# Estimates from a network trained on simulations (not first-principles results)

With ML-DFT-r2SCAN, we obtain for a-SiO₂/a-HfO₂ (oxide layer: 75% La + 25% Ba) (remark: a learned potential made the glass; this method failed a lab check; the HfO2 is largely crystalline) a threshold-voltage change (ΔV_TH) of -0.889 V.
Calculations on Au₁₄Ni₇Al₇EuCa₇ (Immm) with ML-DFT-r2SCAN yield a heat of formation of -0.62 eV atom⁻¹.
Calculations on melt-quenched amorphous Zn₀.₄₃Si₀.₄₆H₀.₁₁ (density 2.236 g/cm³) with ML-DFT-r2SCAN (remark: a learned potential made the glass) yield a static dielectric constant of 17.5.
Calculations on the interface between BaTa and ZrO₂, with 2 O/nm² at the interface with ML-DFT-r2SCAN (remark: a learned potential made the glass; this method failed a lab check) yield a WF_eff of 3.44 eV.
Calculations on F on O's site in Mg2ZnO3 (Cmc21) with ML-DFT-HSE06 (remark: further charges may be stable) yield a (+/0) donor level above the valence band of 4.19 eV.
Calculations on Al₂GeSe₄ (Cccm) with ML-DFT-r2SCAN yield a heat of formation of -0.71 eV atom⁻¹.
Calculations on AlSiO3 (P-31m) with ML-HSE06 with spin-orbit coupling where it matters, averaged at 300 K, over all directions yield an average effective mass of holes with the HSE06 hybrid functional of 0.87 mₑ.
With ML-DFT-r2SCAN, we obtain for Al4B2Te2Mo3Ir (P-4m2) an intraband plasma frequency of 2.88 eV.
With ML-DFT-r2SCAN, we obtain for Os₃Fe (P6₃/mmc) a G of 197 GPa.
With ML-r²SCAN+U, we obtain for Ti₂GeO₆ (P1̄) a m_e* of 3.2 mₑ.
With ML-r²SCAN+rVV10, we obtain for TlH2K (R-3m) (at 300 K) a k_L (no isotope scattering) of 1.46 W/m·K.
Calculations on the Sr₀.₅Ca₀.₅SnO₃–YSc₀.₅In₀.₅O₃ heterointerface, coherently strained to (001)-oriented Ba₀.₅Sr₀.₅HfO₃ with an ML model of a dielectric-dependent hybrid + SOC (remark: this method failed a lab check) yield a conduction band offset E_c(second layer) − E_c(first layer) of 2.56 eV.